formula	symmetry	system	method	remark	result
Sr₄Se₃S	R3̄m, #166	-	ML-r²SCAN+rVV10	-	bulk modulus 49 GPa
cubic niobium-germanium(100) on a tetragonal germanium dioxide (110) substrate, coincidence cell 3	-	-	ML-r²SCAN+rVV10	this method failed a lab check	work of separation 2.5 J/m²
vanadium ditelluride–1L tin monoxide interface	-	-	ML-r²SCAN+rVV10 with HSE06 band edges	this method failed a lab check	electron barrier 2.5 eV
C₁₀H₁₁NO₈Al	C2, #5	-	ML-hybrid DFT (HSE06)	-	estimated band gap 4.5 eV
Au₅Co₂Mn₁₁	P4/mmm, #123	neutral missing Au atom (V_Au), Au-rich	ML-DFT (r2SCAN)	-	formation energy 1.7 eV
Sr₂BN₂F	Pnma, #62	Si substituting for B (Si_B)	ML-r²SCAN with HSE06 band edges	further charges may be stable	transition level above valence band (0/-1) 1.9 eV
Fe₂₆LiSe₂₆At	F4̄3m, #216	-	ML-HSEsol	-	estimated band gap 1.2 eV
Bi₃Ra₅F	I4/mcm, #140	-	ML-r²SCAN and r²SCAN+rVV10	-	electronic permittivity 10
amorphous Hf-Sr-O (cation ratio Hf:Sr = 77:23)	-	-	ML-r²SCAN with HSE06's shift	a learned potential made the glass; this method failed a lab check	estimated Tauc gap 5.5 eV
interface of In₀.₁₂₅Al₀.₇₅Ga₀.₁₂₅As with In₀.₂₅Al₀.₆₈₇₅Ga₀.₀₆₂₅As, (001) orientation, at the in-plane lattice constant of In₀.₃₇₅Al₀.₆₂₅As	-	-	ML-HSE06 + SOC	this method failed a lab check	electron barrier from the first layer into the second 0.0 eV
Ta₄SrS₁₂O₃	P3̄, #147	-	ML-DFT (r2SCAN)	-	hole mass 2.3 m_e
orthorhombic silicon disulfide (010) deposited on tetragonal Ba₃TiS₅(001)	-	-	ML-r²SCAN+rVV10 with HSE06 band edges	-	valence offset (film less substrate) -2.3 eV
Ta₃Ba₃CsP₃	R3m, #160	-	ML-r²SCAN+rVV10	-	estimated band gap 0.0 eV
NiLa₄O₈	Cmmm, #65	-	ML-r²SCAN+U	-	electron effective mass 2.4 m_e
two-layer AlI₃ slab	-	-	ML-r²SCAN+rVV10	this method failed a lab check	work of separation 0.17 J/m²
interface of SrₓCa₁₋ₓSnO₃ (x = 0.5) with strontium hafnate, (001) orientation, at the in-plane lattice constant of SrHfO₃	-	-	an ML model of a dielectric-dependent hybrid + SOC	this method failed a lab check	hole barrier from the first layer into the second -0.2 eV